Surrogate-model predictions

Q: What does ML-r2SCAN+rVV10 give for Pm-3m Ti3AlN(100) on R-3m LiRhO2(10-14) (remark: this method failed a lab check: work of separation)?
A: The interface separation energy is 4.18 J m⁻².

Task: estimate the ML-r2SCAN+rVV10 result for P-6m2 ZrTe(11-20) on P63mc ZnO(0001)A (remark: this method failed a lab check: work of separation).
Answer: interface separation energy 2.8 J m⁻²

Task: estimate the ML-r2SCAN+rVV10 result for PdSe(001) with a CuScO₂(112̄0) overlayer.
Answer: interface separation energy 1.06 J m⁻²

Task: estimate the ML-r2SCAN+rVV10 result for P4/nmm ZrSiS(001) on P-43m Cu3TaS4(100) (remark: this method failed a lab check: work of separation).
Answer: interface separation energy 0.57 J m⁻²

Task: estimate the ML-r2SCAN+rVV10 result for V₈N(100) with a Ru(0001) overlayer.
Answer: interface separation energy 5.98 J m⁻²

Task: estimate the ML-r2SCAN+rVV10 result for LaRu₂(100) with an AuZn(111) overlayer.
Answer: interface separation energy 3.09 J m⁻²

Q: What does ML-r2SCAN+rVV10 give for Au(111) on rock salt-structured CaO(001) (remark: this method failed a lab check: a work of adhesion's change between two substrates)?
A: The work of interfacial separation per unit area is 0.83 J m⁻².

Task: estimate the ML-r2SCAN+rVV10 result for Ni₂Si(100) with an ErMg(110) overlayer.
Answer: interface separation energy 3.66 J m⁻²

Q: What does ML-r2SCAN+rVV10 give for Hf(0001) on Al-ended aluminium diboride-structured AlB₂(0001) (remark: this method has passed no lab check, and failed one on pairs that react)?
A: The work of interfacial separation per unit area is 3.78 J m⁻².

Task: estimate the ML-r2SCAN+rVV10 result for PaAs(100) with an Ir₃Si₄(100) overlayer.
Answer: interface separation energy 2.22 J m⁻²

Q: What does ML-r2SCAN+rVV10 give for I41md TaAs(001) on Pbcn Mo2C(111)?
A: The interface separation energy is 4.55 J m⁻².

Q: What does ML-r2SCAN+rVV10 give for TiIr₃(110) with a bcc W(111) overlayer?
A: The interface separation energy is 6.58 J m⁻².